Predictions of a model fitted to DFT for materials that may not exist (not calculations):

Compound & Symmetry & System & Functional & Result \\
\hline
cubic DyPdNi2 (100) surface & Im-3m & - & ML-RPBE & OH adsorption energy using the revised PBE functional of Hammer, Hansen and Nørskov -1.35 eV \\
(211) Ag$_2$OPd$_3$ surface & P4$_1$32, #213 & - & ML-RPBE & DFT (RPBE) adsorption energy for N* 0.90 eV \\
(010) CoSi$_2$Y surface & Cmcm, #63 & - & ML-RPBE & DFT (RPBE) adsorption energy for H* -0.49 eV \\
(0001) N$_2$ScV surface & R$\bar{3}$m, #166 & - & ML-RPBE & COOH adsorption energy using the revised PBE functional of Hammer, Hansen and Nørskov -1.82 eV \\
(10$\bar{1}$) La$_3$PdSn$_5$Th$_6$ surface & C2/m, #12 & - & ML-r2SCAN & r2SCAN-calculated fluorine adsorption energy ΔE_F -2.92 eV \\
(110) InNbTe$_3$ surface & F$\bar{4}$3m, #216 & - & an ML model of the study of adsorption in HSE06+D4 (starting from r2SCAN's structures) & energy of adsorption of CO from the D4-corrected HSE06 hybrid functional -1.17 eV \\
NdCo9Si4 & I4/mcm & (100) surface & ML-BEEF-vdW, on RPBE's structures & adsorption energy ΔE$_{ads}$ of CO calculated with the BEEF-vdW functional -2.01 eV \\
(010) Co$_2$Ni$_4$Zn surface & C2/m, #12 & - & ML-r2SCAN & r2SCAN-calculated hydrogen adsorption energy ΔE_H -0.66 eV \\
(10$\bar{1}$2) CuLa$_2$Mn surface & P6$_3$/mmc, #194 & - & ML-r2SCAN & r2SCAN-calculated oxygen adsorption energy ΔE_O -3.11 eV \\
(20$\bar{1}$) InIr$_3$La$_6$ surface & P2$_1$/m, #11 & - & ML-r2SCAN & r²SCAN adsorption energy of CO -1.91 eV \\
(101) As$_5$Ca$_2$Cu$_3$ surface & Ibam, #72 & - & ML-RPBE & DFT (RPBE) adsorption energy for N* 1.06 eV \\
(110) C$_2$La surface & C2/c, #15 & - & ML-RPBE & DFT (RPBE) adsorption energy for O* -0.80 eV \\
CsCo24Ge26 & P-62m & (10-10) surface & ML-RPBE & DFT (RPBE) adsorption energy for C* 2.66 eV \\
(110) AgGa$_3$Ni$_4$ surface & Im$\bar{3}$m, #229 & - & ML-r2SCAN & r²SCAN adsorption energy of OH -0.17 eV \\
(001) BaHfPd surface & Cmcm, #63 & - & ML-RPBE & OH adsorption energy using the revised PBE functional of Hammer, Hansen and Nørskov -1.87 eV \\
HfZn2P5 & I4/mmm & (114) surface & ML-RPBE & DFT (RPBE) adsorption energy for N* 0.13 eV \\
(10$\bar{1}$0) CGeNbZr surface & P$\bar{3}$m1, #164 & - & an ML model of the study of adsorption in HSE06 (starting from r2SCAN's structures) & ΔE$_{ads}$(OH) at the HSE06 level -1.21 eV \\
(010) AsOsP surface & Pmn2$_1$, #31 & - & ML-RPBE & DFT (RPBE) adsorption energy for N* 0.80 eV \\
(30$\bar{3}$1) Nb$_5$Tb surface & P$\bar{6}$2m, #189 & - & an ML model of the study of adsorption in HSE06 (starting from r2SCAN's structures) & HSE06 adsorption energy of S -3.72 eV \\
(111) MoNbTiZn surface & P4mm, #99 & - & ML-RPBE & DFT (RPBE) adsorption energy for O* -2.21 eV \\
(001) Ga$_2$InPt$_2$Zn surface & C2, #5 & - & ML-RPBE & DFT (RPBE) adsorption energy for H* 0.04 eV \\
(010) wurtz-stannite Cu$_2$MgS$_4$Si surface & - & - & an ML model of the study of adsorption in HSE06 (starting from r2SCAN's structures) & HSE06 adsorption energy of O 1.73 eV \\
(010) Al$_3$Fe$_3$Ga$_2$ surface & P$\bar{1}$, #2 & - & an ML model of the study of adsorption in HSE06+D4 (starting from r2SCAN's structures) & hydrogen adsorption energy E$_{ads}$ at the HSE06-D4 level -0.48 eV \\
(001) Ga$_2$Nb$_5$Sb surface & I4/mcm, #140 & - & ML-r2SCAN & r2SCAN-calculated hydrogen adsorption energy ΔE_H -1.18 eV \\
Hf4NbN2 & P1 & (100) surface & an ML model of the study of adsorption in HSE06+D4 (starting from r2SCAN's structures) & nitrogen adsorption energy E$_{ads}$ at the HSE06-D4 level -3.35 eV \\
(102) ordered PrAlSi$_{0.5}$Sn$_{0.5}$ surface & P4/mmm, #123 & - & an ML model of the study of adsorption in HSE06+D4 (starting from r2SCAN+rVV10's structures) & sulfur adsorption energy E$_{ads}$ at the HSE06-D4 level -2.30 eV \\
(02$\bar{2}$1) Au$_4$In$_2$Mg$_9$Sr$_{10}$Y$_5$ surface & R3, #146 & - & ML-RPBE & DFT (RPBE) adsorption energy for O* -2.86 eV \\
(0001) AlCCe$_3$ surface & P6/mmm, #191 & - & ML-RPBE & DFT (RPBE) adsorption energy for H* -0.74 eV \\
(10$\bar{1}$) ordered Cd$_{0.5}$Zn$_{1.5}$SbN$_3$ surface & P2$_1$, #4 & - & ML-RPBE & DFT (RPBE) adsorption energy for H* -1.04 eV \\
Li2ZnGeS4 & I-4 & (100) surface & ML-r2SCAN & r²SCAN adsorption energy of HCOO -1.04 eV \\
Ca3GaN3 & P63/m & (11-20) surface & an ML model of the study of adsorption in HSE06+D4 (starting from r2SCAN+rVV10's structures) & sulfur adsorption energy E$_{ads}$ at the HSE06-D4 level -1.65 eV \\
(010) B$_3$Ca$_3$Pt$_2$ surface & Cmcm, #63 & - & ML-RPBE & DFT (RPBE) adsorption energy for H* -0.47 eV \\